{"formula": "tetragonal Zn2LaAu2", "sg": "P4/mbm, tetragonal", "xc": "ML-r²SCAN", "daylight through a 10 nm film [%]": 27.4}
{"formula": "tetragonal TmOI(001) on a kesterite Cu2CdSnS4(100) substrate", "xc": "ML-r2SCAN+rVV10 with HSE06 band edges", "remark": "4f levels left out", "conduction offset (film less substrate) [eV]": 2.67}